body-centered cubic Nb(110)/full-Heusler Co₂MnGe(110) interface
functional: ML-r²SCAN+rVV10
contact potential: 0.01 eV

Sr₅MgAg₄ (P4/mmm)
functional: ML-r2SCAN
reflectance (650 nm): 41.4 %

Nb₂FeRuSb₂ (Pm), at a temperature of 300 K
functional: ML-r2SCAN
median lifetime (heat carriers): 19.1 ps

NiIrSe₄ (P2/m)
functional: ML-r²SCAN+rVV10
interband ε2 (0.75 eV): 34.8

In2Ge2O7 (Fd-3m), interstitial H, in the growth that favours it most
functional: ML-r²SCAN with HSE06 band edges
remark: further charges may be stable
formation energy with Fermi level at valence band top (charge +1): -1.66 eV

GaN(0001̄)/Re interface
functional: ML-r²SCAN with HSE06 band edges
remark: this method failed a lab check
hole barrier: 2.26 eV

HfVMn4 (R3m)
functional: ML-r2SCAN
interband ε2 (3 eV): 17.1

Dy₃Ca₃Ga₂Si (Amm2)
functional: ML-r2SCAN
resistivity times mean free path along best axis: 34.3 ×10⁻¹⁶ Ω m²